compound & space group & method & static dielectric constant \\
\hline
DySn₆AsO₁₄ & Imma & ML-r²SCAN & 21.6 \\
AlSbO₄ & Imma & ML-r²SCAN+U and HSE06 & 8.9 \\
CaFeTeO₆ & P312 & ML-r²SCAN+U & 12.9 \\
HgFe2F10 & Pc & ML-r²SCAN+U and HSE06 & 7.3 \\
Na₄WO₅ & I4/m & ML-r²SCAN & 10.9 \\
HfNbO₄ & Cmmm & ML-r²SCAN and r²SCAN+rVV10 & 34.3 \\
BTe & R-3m & ML-r²SCAN and r²SCAN+rVV10 & 8.7 \\
LaCaTaO₅ & P4/nmm & ML-r²SCAN & 15.6 \\
Ra₂CuZn₂N₃ & P6₃/mmc & ML-r²SCAN & 21.3 \\
Sn(CO₃)₂ & P2₁/c & ML-r²SCAN+D4 & 6.40 \\
Cr₂Ti₃SnO₁₁ & P1̄ & ML-r²SCAN+U, with HSE06's ε∞ & 25.1 \\
Fr₉Cs₆Yb₅F₃₀ & Pbca & ML-r²SCAN & 9.3 \\